1. NaS5Sc3 (C2/m): ML-r2SCAN+rVV10 magnetic moment 0.000 Bohr magnetons per atom